crystal & space group & case & theory & remark & result \\
\hline
SrCa/a-Al2O3 interface & - & - & ML-r2SCAN & a learned potential made the glass; this method failed a lab check & effective metal work function 3.25 eV \\
TaON (tantalum oxide nitride) & P2_1/c & In substitutional on N, in the growth that favours it most & ML-r²SCAN with HSE06 band edges & further charges may be stable & defect formation energy with E_F halfway between the VBM and CBM 4.29 eV \\
AuSb2 deposited on Si(110) & - & - & ML-r²SCAN with HSE06 band edges & this method failed a lab check & n-SBH 0.66 eV \\
Si12H10BrN3O2S & P-1 & - & ML-r²SCAN+rVV10 & - & m_h* 3.16 m_0 \\
Pd(100)–monolayer SnO interface & - & - & ML-r²SCAN+rVV10 with HSE06 band edges & this method failed a lab check & n-SBH 2.08 eV \\
amorphous Cu49Si29Ti22 oxide & - & - & ML-r2SCAN & a learned potential made the glass & low-frequency dielectric constant 11.2 \\
Cd3PBrClF & P1 & carriers: both & ML-HSE06 with spin-orbit coupling where it matters, averaged at 300 K & - & average effective mass of holes with the HSE06 hybrid functional 1.09 m_0 \\
Ca2Pb3Se4S & P1 & - & ML-r²SCAN and r²SCAN+rVV10 & - & ε_s 51.9 \\
Ba2O(SO4) & Ibam & - & ML-r2SCAN & - & estimated electronic band gap 3.58 eV \\
CdSnAsP & I212121 & Ag on Cd's site, in the growth that favours it most & ML-r²SCAN+rVV10 with HSE06 band edges & further charges may be stable & defect formation energy with E_F halfway between the VBM and CBM 0.85 eV \\
P6_3/mmc Mg(10-10)/C2/m In2Si2O7(110) stack & - & - & ML-r²SCAN+rVV10 & this method failed a lab check & work of interfacial separation 1.76 J m⁻² \\
Cs2Rb4H3Cl3 & P-1 & - & ML-r²SCAN+rVV10 & - & conduction-band effective mass 0.71 m_0 \\
Zr3Mn3CoPb5O20 & I-42m & - & ML-r²SCAN+rVV10 & - & estimated electronic band gap 0.45 eV \\
calcium tin arsenide Ca4SnAs4 & P2_1 & - & ML-r²SCAN+rVV10 & - & mean linear CTE at 300 K 13.1 ppm/K \\
rubidium lithium zinc oxide RbLiZnO2 & C2/m & - & ML-r2SCAN & - & m_h* 3.4 m_0 \\
glassy Sb0.41Se0.36In0.16S0.07 & - & - & ML-r²SCAN with HSE06's shift & a learned potential made the glass; this method failed a lab check & estimated E_Tauc 0.53 eV \\
zinc molybdenum nitride Zn3MoN4 & Pbca & - & ML-r2SCAN & - & estimated electronic band gap 2.30 eV \\
Mo deposited on O-terminated diamond(001) & - & - & ML-r²SCAN with HSE06 band edges & this method failed a lab check & n-SBH 3.37 eV \\
Pnma HfSi(110) on Pm-3n Mo3Ga(100) & - & - & ML-r²SCAN+rVV10 & this method failed a lab check & work of interfacial separation 3.89 J m⁻² \\
amorphous Hf85Pb10Si5 oxide & - & - & ML-r²SCAN+rVV10 & a learned potential made the glass & energy of formation -3.52 eV/atom \\
In0.125Ga0.875P0.9375Sb0.0625/Ge heterostructure on GaAs(001) & - & - & ML-HSE06 with spin–orbit coupling & this method failed a lab check & valence band offset ΔE_v (positive if lower in Ge) -0.74 eV \\
TiSeO & P3m1 & - & ML-r²SCAN+rVV10 & - & plasma frequency 1.10 eV \\
Te13O33 & C2/m & - & ML-r2SCAN & - & K_0 69 GPa \\
mercury cadmium rhodium oxide Hg8Cd7RhO16 & C2/m & (120)-oriented surface & ML-r2SCAN & - & workfunction 3.87 eV \\